Machine-learning estimates, not calculations

ML-predicted r²SCAN+rVV10 run on cubic PdCu3 (110) on an orthorhombic CuSe2 (001) substrate finished: separation work = 2.1 J/m²
ML-predicted r²SCAN+rVV10 run on Pm-3m ScPt(110) on F-43m CdTe(110) (remark: this method failed a lab check: work of separation) finished: separation work = 1.3 J/m²
ML-predicted r²SCAN+rVV10 run on B2 NdCd (110) on a C-type Dy2O3 (110) substrate (remark: this method failed a lab check: work of separation) finished: separation work = 1.9 J/m²
ML-predicted r²SCAN+rVV10 run on Im-3m Mo(110) on P6/mmm ZrB2(10-11) finished: separation work = 4.7 J/m²
ML-predicted r²SCAN+rVV10 run on cubic LaS (100) on a tetragonal Ti4O5 (001) substrate finished: separation work = 1.2 J/m²
ML-predicted r²SCAN+rVV10 run on P63/mmc Zn(0001) on P63/mmc Ti3Al(10-10) finished: separation work = 2.9 J/m²
ML-predicted r²SCAN+rVV10 run on Fm-3m Rb2O(100) on P41212 SiO2(001) finished: separation work = 3.7 J/m²
ML-predicted r²SCAN+rVV10 run on body-centered cubic Na (110) on a hexagonal ZnO (11-20) substrate (remark: this method failed a lab check: work of separation) finished: separation work = 1 J/m²
ML-predicted r²SCAN+rVV10 run on α-Ta (110) on a monoclinic Ga2Se3 (010) substrate (remark: this method failed a lab check: work of separation) finished: separation work = 2.6 J/m²
ML-predicted r²SCAN+rVV10 run on cubic Ag2O (110) on a cubic K2PtCl6 (110) substrate finished: separation work = 0.6 J/m²
ML-predicted r²SCAN+rVV10 run on B2 TbZn (110) on a cubic ThN (100) substrate finished: separation work = 2 J/m²
ML-predicted r²SCAN+rVV10 run on orthorhombic ScAlN2 (100) [wurtzite (11-20)] on a γ-Mg2GeO4 (111) substrate finished: separation work = 2.5 J/m²
ML-predicted r²SCAN+rVV10 run on C (110) (diamond type) covered by AgMg (110) (remark: this method failed its lab check) finished: ideal work of separation (W_sep) = 2.3 J/m²
ML-predicted r²SCAN+rVV10 run on cubic ZrB12 (100) on a B2 YbIn (110) substrate finished: separation work = 2.7 J/m²
ML-predicted r²SCAN+rVV10 run on TaN (11-20) [P-6m2] on a B35 CoSn (10-10) substrate finished: separation work = 3.3 J/m²
ML-predicted r²SCAN+rVV10 run on cubic perovskite KMgH3 (110) on a rhombohedral BaSiF6 (11-20) substrate finished: separation work = 0.4 J/m²